Estimates from a network trained on simulations (not calculations).

When orthorhombic O2Pd3Au3 (Pmmm) is calculated with ML-r2SCAN meta-GGA, the largest principal value of ωp is 3.61 eV.

When monoclinic Y5ZrBi6 (C2/m) is calculated with ML-r²SCAN+rVV10, the largest principal value of ωp is 2.90 eV.

We ran ML-r2SCAN meta-GGA on orthorhombic SrLa7NiAg5Ir4 (Cmmm) and found that its largest principal value of ωp is 3.18 eV.

We ran ML-r2SCAN meta-GGA on monoclinic Au4SnSb (C2/m) and found that its largest principal value of ωp is 7.53 eV.

When hexagonal Hf2NbB6 (P6/mmm) is calculated with ML-r2SCAN meta-GGA, the largest principal value of ωp is 6.76 eV.

When VB3 (C2/m) is calculated with ML-r2SCAN meta-GGA, the largest principal value of ωp is 3.46 eV.

When triclinic YFeLi2 (P-1) is calculated with ML-r2SCAN meta-GGA, the largest principal value of ωp is 2.40 eV.

We ran ML-r2SCAN meta-GGA on rhombohedral La4PdAgCu2 (R-3m) and found that its largest principal value of ωp is 4.58 eV.

We ran ML-r2SCAN meta-GGA on orthorhombic CuAcTiSe3 (Cmcm) and found that its largest principal value of ωp is 0.78 eV.

When tetragonal Ge2CuCo (P4/mmm) is calculated with ML-r2SCAN meta-GGA, the largest principal value of ωp is 5.59 eV.

We ran ML-r2SCAN meta-GGA on tetragonal ordered MnCoPtGa0.5Al0.5 (P4/nmm) and found that its largest principal value of ωp is 5.08 eV.

When tetragonal BiAu14Ga (P42/m) is calculated with ML-r2SCAN meta-GGA, the largest principal value of ωp is 5.74 eV.